Surrogate-model predictions

| Formula | System | Functional | Binding energy (positive if they attract) (Zr_Hf(0) + F_i(0) → Zr_Hf–F_i(0)) [eV] |
|---|---|---|---|
| ferroelectric orthorhombic HfO2 | F in an interstitial position neighboring Zr substituting for Hf | ML-hybrid DFT (HSE06) | 0 |